ML-r2SCAN gives Dy2Po2Se (space group P-3m1, #164) (remark: without LO-TO splitting) an ω_max(Γ) of 164 cm-1.
ML-r2SCAN+rVV10 predicts that a bilayer of CrS2 (remark: this method failed a lab check) has a work of separation of 0.387 J m⁻².